According to ML-DFT-r2SCAN, (Al,Mg)Ox-inserted amorphous SiO2/HfO2 (inserted cations: 50% Al, 50% Mg) (remark: a learned potential made the glass; this method failed a lab check; the HfO2 is largely crystalline) has a shift in threshold voltage of -0.129 V.

At the ML-DFT-r2SCAN level, amorphous SiO2/HfO2 with an oxide layer of 50% Pm and 50% Eu (remark: a learned potential made the glass; this method failed a lab check; the HfO2 is largely crystalline) shows a shift in threshold voltage of -0.486 V.

According to ML-DFT-r2SCAN, an amorphous SiO2–HfO2 dielectric stack whose Dy–Y–O interlayer contains 3.6×10¹⁴ cations per square centimetre (50% Dy and 50% Y) (remark: a learned potential made the glass; this method failed a lab check; the HfO2 is largely crystalline) has a shift in threshold voltage of -0.390 V.

According to ML-DFT-r2SCAN, amorphous SiO2/HfO2 with an oxide layer of 75% W and 25% Ge (remark: a learned potential made the glass; this method failed a lab check; the HfO2 is largely crystalline) has a shift in threshold voltage of -0.193 V.

According to ML-DFT-r2SCAN, an amorphous SiO2–HfO2 dielectric stack whose Ga–In–O interlayer contains 10.9×10¹⁴ cations per square centimetre (50% Ga and 50% In) (remark: a learned potential made the glass; this method failed a lab check; the HfO2 is largely crystalline) has a shift in threshold voltage of -0.037 V.

According to ML-DFT-r2SCAN, (B,Eu)Ox-inserted amorphous SiO2/HfO2 (inserted cations: 50% B, 50% Eu) (remark: a learned potential made the glass; this method failed a lab check; the HfO2 is largely crystalline) has a shift in threshold voltage of -0.340 V.

At the ML-DFT-r2SCAN level, (Al,Ra)Ox-inserted amorphous SiO2/HfO2 (inserted cations: 50% Al, 50% Ra) (remark: a learned potential made the glass; this method failed a lab check; the HfO2 is largely crystalline) shows a shift in threshold voltage of -0.607 V.

According to ML-DFT-r2SCAN, an amorphous SiO2–HfO2 dielectric stack whose Al–In–O interlayer contains 3.6×10¹⁴ cations per square centimetre (50% Al and 50% In) (remark: a learned potential made the glass; this method failed a lab check; the HfO2 is largely crystalline) has a shift in threshold voltage of -0.015 V.